ML estimates for real and hypothetical materials (not first-principles results):

With ML-r2SCAN+rVV10, we obtain for the (0001) surface of MgNpBr6 (space group P-31c) a surface energy σ of 0.10 J m⁻².